Surrogate-model predictions

Crystal & Symmetry & System & Method & Result \\
\hline
HfZrO4 & Pc & 1NN complex of one Ta atom in place of a host Hf atom with Re substituting for Hf, an ordered alloy & ML-estimated HSE06 & complex binding energy with E_F at the conduction band's bottom -0.99 eV \\
zinc-blende InP & - & W-on-In substitution as a nearest neighbour of the Ga-on-P substitution & estimated HSE06 & association energy for Ga_P(-2) + W_In(+1) → Ga_P–W_In(-1) 1.51 eV \\